Values estimated by a neural network for possibly hypothetical materials (not first-principles results).

We ran ML-r2SCAN+rVV10 on CsLaDy4CS10 [C2/m] and found that its minimum lattice contribution to the thermal conductivity is 0.51 W m⁻¹ K⁻¹.

We ran ML-r2SCAN+U on Mg2MnTaO6 [P21/c] and found that its minimum lattice contribution to the thermal conductivity is 1.7 W m⁻¹ K⁻¹.

When TaNi3Ir4 [I4/mmm] is calculated with ML-r²SCAN (remark: probably metallic, and in good metals electrons carry most of the heat), the minimum lattice contribution to the thermal conductivity is 1.1 W m⁻¹ K⁻¹.

When Si2SnBi [Pmmn] is calculated with ML-r2SCAN+rVV10 (remark: probably metallic, and in good metals electrons carry most of the heat), the minimum lattice contribution to the thermal conductivity is 0.55 W m⁻¹ K⁻¹.

We ran ML-r²SCAN on Ni3SbS4 [I-42m] (remark: probably metallic, and in good metals electrons carry most of the heat) and found that its minimum lattice contribution to the thermal conductivity is 0.78 W m⁻¹ K⁻¹.

We ran ML-r²SCAN on Mn6CoRu [Cmmm] (remark: probably metallic, and in good metals electrons carry most of the heat) and found that its minimum lattice contribution to the thermal conductivity is 1.1 W m⁻¹ K⁻¹.

When Y6ScAl3Ni7 [P-421m] is calculated with ML-r²SCAN (remark: probably metallic, and in good metals electrons carry most of the heat), the minimum lattice contribution to the thermal conductivity is 0.75 W m⁻¹ K⁻¹.

We ran ML-r2SCAN+rVV10 on AcCuAs2 [I4/mmm] (remark: probably metallic, and in good metals electrons carry most of the heat) and found that its minimum lattice contribution to the thermal conductivity is 0.63 W m⁻¹ K⁻¹.

We ran ML-r2SCAN+U on MgMnGe2O6 [C2/c] and found that its minimum lattice contribution to the thermal conductivity is 1.5 W m⁻¹ K⁻¹.

When SrCa2Rh6P6 [Immm] is calculated with ML-r²SCAN (remark: probably metallic, and in good metals electrons carry most of the heat), the minimum lattice contribution to the thermal conductivity is 1.0 W m⁻¹ K⁻¹.

When Ca2NiPd3Al4 [P-4m2] is calculated with ML-r²SCAN (remark: probably metallic, and in good metals electrons carry most of the heat), the minimum lattice contribution to the thermal conductivity is 0.68 W m⁻¹ K⁻¹.

When LaHfGa3CuP2 [P1] is calculated with ML-r²SCAN (remark: probably metallic, and in good metals electrons carry most of the heat), the minimum lattice contribution to the thermal conductivity is 0.80 W m⁻¹ K⁻¹.